Rough figures, taken from calculations and perturbed at random

| crystal | symmetry | case | theory | remark | result |
|---|---|---|---|---|---|
| rhombohedral LaAlO3 | R-3c | Mg_Al-N_O complex | approximate HSE06 | Mg_Al–N_O(+1) has rearranged away from the named sites; the host may rearrange around Mg_Al–N_O(+1) | thermodynamic +1/-1 level above the valence band 1.66 eV |
| cubic Y2O3 | - | F at an O site next to substitutional Zr on the Y sublattice | approximate HSE06 | - | association energy for F_O(-1) + Zr_Y(-1) → F_O–Zr_Y(-2) 0.29 eV |
| HfO2 | Pca21 | La substituting for Hf in the first coordination shell of the Y-on-Hf substitution | approximate HSE06 | the host may rearrange around La_Hf–Y_Hf(+2); the host may rearrange around La_Hf–Y_Hf(+1) | +2/+1 transition level relative to the CBM (downward) 5.92 eV |
| wurtzite AlN | - | Ti-on-Al substitution directly beside Zn substituting for Al | approximate HSE06 | - | stabilization energy of the pair in Ti_Al(+1) + Zn_Al(-1) → Ti_Al–Zn_Al(0) 0.21 eV |
| alpha-Al2O3 | - | Zr on Al's site | approximate HSE06 | - | transition level below conduction band (0/-1) 0.77 eV |
| 3C-GaP | - | Zn on Ga's site next to interstitial H | approximate HSE06 | - | binding energy (positive if they attract) (Zn_Ga(-1) + H_i(-1) → Zn_Ga–H_i(-2)) 0.31 eV |
| CuAu-I ordered InGaAs2 | - | Si replacing an In atom paired with Zn at a Ga site, an ordered alloy | approximate HSE06 | - | binding energy (attraction positive) for Si_In(+1) + Zn_Ga(-1) → Si_In–Zn_Ga(0) 0.47 eV |
| zinc-blende InP | F-43m | P on In's site next to Zn on In's site | approximate HSE06 | - | CBM-referenced depth of ε(0/-1) -0.2 eV |
| β-Si3N4 | - | 1NN complex of one Ge atom in place of a host Si atom with the H interstitial | approximate HSE06 | - | binding energy at E_F = mid-gap -0.04 eV |
| diamond cubic Si | Fd-3m | Se on Si's site next to Sn on Si's site | approximate HSE06 | - | binding energy (positive if they attract) (Se_Si(0) + Sn_Si(0) → Se_Si–Sn_Si(0)) -0.29 eV |
| rock-salt MgO | - | vacancy-mediated F_O (V_O partner) carrying total charge +3 | approximate HSE06 | The guest and the vacancy have formal charges of one sign, so they may repel, and be kept together only by the definition | migration barrier (in all three dimensions) 1.22 eV |
| HfZrO4 | Pc | complex of W at a Hf site and a vacancy on the O site, an ordered alloy | approximate HSE06 | - | binding energy of the complex formed via W_Hf(+2) + v_O(+2) → W_Hf–v_O(+4) -0.31 eV |
| bulk 2H-WSe2 | - | interstitial La carrying total charge +3 | approximate r2SCAN | r2SCAN's barrier changed by -0.38 eV from the smaller supercell to the larger, so it may not be converged in the cell's size | energy barrier for diffusion (excluding formation) (within the (0 0 1) plane) 2.07 eV |
| 2H-MoS2 | P63/mmc | P at a S site paired with P substituting for S | approximate HSE06 | P_S–P_S(0) has its parts in two layers; P_S–P_S(-1) has its parts in two layers | ε(0/-1) above the valence band maximum 0.29 eV |
| 4H-SiC | - | 1NN complex of the O_i defect with C at an interstitial site | approximate HSE06 | - | defect-pair binding energy for C_i(0) + O_i(0) → C_i–O_i(0) 2.49 eV |
| monoclinic ZrO2 | - | La at a site normally held by Zr and Si substituting for Zr side by side | approximate HSE06 | - | neutral-state association energy 1.11 eV |
| hafnon (HfSiO4) | - | F_O-Y_Hf complex | approximate HSE06 | - | transition level above valence band (+1/0) 0.69 eV |
| low quartz (SiO2) | - | Ga_Si-Na_i pair | approximate HSE06 | - | energy gain upon Ga_Si(-1) + Na_i(+1) → Ga_Si–Na_i(0) 1.28 eV |
| bixbyite In2O3 | - | Mg-on-In substitution with the F_i defect as its nearest neighbour | approximate HSE06 | Mg_In–F_i(0) can rearrange into a lower defect; Mg_In–F_i can rearrange into a lower defect; F_i can rearrange into a lower defect | pair binding energy (Mg_In(0) + F_i(0) → Mg_In–F_i(0)) -0.05 eV |
| sinoite (Si2N2O) | - | Si vacancy beside a missing O atom | approximate HSE06 | the host may rearrange around v_O–v_Si(+2); a lower state of v_O–v_Si(+2) may be missing | +2/0 transition level relative to the CBM (downward) 4.61 eV |
| hexagonal GaN | - | Li_Ga substitution beside substitutional C on the N sublattice | approximate HSE06 | C_N–Li_Ga(+3) can rearrange into a lower defect; C_N–Li_Ga can rearrange into a lower defect | (+3/+1) level measured from the valence band maximum 1.6 eV |
| Ta | Im-3m | B migration by the interstitial mechanism, bcc | approximate r2SCAN | - | migration barrier (in all three dimensions) 1.52 eV |
| crystalline InGaZnO4, with Ga and Zn ordered in rows | - | Sn on In's site next to interstitial F | approximate HSE06 | Sn_In–F_i(+2) can rearrange into a lower defect; Sn_In–F_i(+1) is lower with its parts further apart; the host may rearrange around Sn_In–F_i(+1); Sn_In–F_i can rearrange into a lower defect | transition level above valence band (+2/+1) -0.05 eV |
| C | Fd-3m | oxygen at a carbon site paired with a missing carbon atom | approximate HSE06 | - | transition level above valence band (+2/+1) 0.88 eV |